# Surrogate-model predictions for real and hypothetical materials (not calculations)

According to ML-r²SCAN, the interface between Nb₅Sb₄ and CdSe (0001) has an interface energy E_int of 0.5 J/m2.

At the ML-r²SCAN level, the interface between SrGe and InGaP₂ (001) shows an interface energy E_int of -0.4 J/m2.